# Predictions of a model fitted to DFT for known or invented materials

Formula, Symmetry, Theory, Result
Mo2RuAl4B2, "R-3m, No. 166", ML-r2SCAN, bulk modulus B0 190 GPa
Mg2RhPt(111) slab, "Fm-3m, No. 225", ML-r2SCAN, electron work function 4.06 eV